Compound	Symmetry	Case	Functional	Remark	Result
Mg5Pt6In	Immm	-	ML-DFT (r2SCAN)	-	shear modulus 65 GPa
niobium copper phosphide (NbCuP)	Pnma, orthorhombic	-	ML-DFT (r2SCAN)	without LO-TO splitting	highest zone-center phonon frequency 385 cm⁻¹
interface of MgSe with GaAs on GaAs(001)	-	-	ML-HSE06+SOC	this method failed a lab check	electron barrier from the first layer into the second -0.40 eV
C2Ge2O7 (001) surface	P41212, tetragonal	-	ML-DFT (r2SCAN)	-	surface energy 0.30 J/m²
La-Ru-Be-Zn compound LaRuBeZn	Pmma, orthorhombic	(001)-oriented surface	ML-DFT (r2SCAN)	-	work function 2.69 eV
amorphous As9Se91	-	-	ML-r²SCAN+D3	a learned potential made the glass	formation energy 0.07 eV/atom
barium radium tin phosphide (Ba5Ra5Sn2P4)	R-3, rhombohedral	-	ML-hybrid DFT (HSE06)	-	predicted band gap 0.51 eV
calcium rhodium arsenide (Ca2Rh12As7)	P-3, trigonal	(3-2-11)-oriented surface	an ML model of the study of adsorption in HSE06+D4 (starting from r²SCAN's structures)	-	adsorption energy of H by HSE06+D4 -0.96 eV
WReON3H2	Pm, monoclinic	-	ML-r²SCAN+rVV10	-	predicted band gap 0.37 eV
CaAc3Y2Zr2C8	R3m, rhombohedral	neutral C vacancy defect, carbon-rich environment	ML-DFT (r2SCAN)	-	formation energy 0.38 eV
interface of Ag0.5Na0.5NbO3 with YInO3 on SrTiO3(001)	-	-	an ML model of a dielectric-dependent hybrid+SOC	this method failed a lab check	hole barrier from the first layer into the second 0.57 eV
Te2GeO6	P-31m	(20-21) surface	an ML model of the study of adsorption in HSE06 (starting from r²SCAN's structures)	-	adsorption energy of CH3 by HSE06 1.15 eV